formula & theory & remark & work of separation [J/m2] \\
\hline
P-43m Cu3NbSe4(110) on Pm-3m MgPd(110) & ML-r2SCAN+rVV10 & this method failed a lab check & 1.25 \\
rutile RuO₂(110)/monoclinic Ga₂O₃(100) stack & ML-r2SCAN+rVV10 & this method failed a lab check & 0.80 \\
trigonal BeF₂(101̄0)/tetragonal ZrO₂(001) stack & ML-r2SCAN+rVV10 & this method failed a lab check & 1.88 \\
tetragonal WB(001)/orthorhombic LaRh(010) stack, fit 2 & ML-r2SCAN+rVV10 & this method failed a lab check & 2.43 \\
trigonal Ag₂F(011̄1)/tetragonal SrO₂(001) stack & ML-r2SCAN+rVV10 & this method failed a lab check & 0.67 \\
I4/mmm TiAl3(001) on I-42d AgInS2(101), fit 4 & ML-r2SCAN+rVV10 & this method failed a lab check & 2.09 \\
orthorhombic Bi₂S₃(100)/rhombohedral Sb(0001) stack & ML-r2SCAN+rVV10 & this method failed a lab check & 0.32 \\
chalcopyrite MgGeP₂(001)/fcc Ac(100) stack & ML-r2SCAN+rVV10 & this method failed a lab check & 2.70 \\
antifluorite Na₂O(110)/monoclinic AlNbO₄(201̄) stack, fit 2 & ML-r2SCAN+rVV10 & this method failed a lab check & 1.42 \\
cubic AlAs(111)A/Na₃AuO(110) [Pm3̄m] stack & ML-r2SCAN+rVV10 & this method failed a lab check & 1.37 \\
cubic LaMg(110)/tetragonal CuInS₂(101) stack & ML-r2SCAN+rVV10 & this method failed a lab check & 2.33 \\
cubic Mo₃Ge(100)/trigonal La₂O₂Se(011̄1) stack & ML-r2SCAN+rVV10 & this method failed a lab check & 1.58 \\
Cmcm CaTi2O4(001) on Ia-3 Y2O3(110), fit 2 & ML-r2SCAN+rVV10 & this method failed a lab check & 1.76 \\
cubic NaBr(110)/hexagonal AlN(101̄0) stack & ML-r2SCAN+rVV10 & this method failed a lab check & 0.76 \\
cubic InSb(110)/palmierite-type Ba₃P₂O₈(0001) stack & ML-r2SCAN+rVV10 & this method failed a lab check & 0.21 \\
tetragonal Nb₃Si₂(100)/trigonal CaZn₂As₂(101̄1) stack & ML-r2SCAN+rVV10 & this method failed a lab check & 1.96 \\
Fm-3m Au(111) on C2/m MnPS3(001) & ML-r2SCAN+rVV10 & this method failed a lab check & 0.46 \\
rhombohedral BiFeO₃(112̄0)/cubic La(100) stack, fit 4 & ML-r2SCAN+rVV10 & this method failed a lab check & 3.95 \\
cubic PbS(100)/cubic Rb₂S(111) stack & ML-r2SCAN+rVV10 & this method failed a lab check & 0.36 \\
cubic PbS(110)/cubic Rb₂Te(111) stack & ML-r2SCAN+rVV10 & this method failed a lab check & 0.39 \\
Fm-3m Ag(111) on Pm-3m PrMg(110) & ML-r2SCAN+rVV10 & this method failed a lab check & 2.11 \\
cubic RuSi(100)/trigonal Si₃N₄(101̄0) stack & ML-r2SCAN+rVV10 & this method failed a lab check & 2.47 \\
hexagonal Mg(101̄0)/monoclinic TaAs₂(201̄) stack & ML-r2SCAN+rVV10 & this method failed a lab check & 1.92 \\
β-NaN₃(011̄2)/trigonal La₂O₃(0001) stack, fit 2 & ML-r2SCAN+rVV10 & this method failed a lab check & 0.54 \\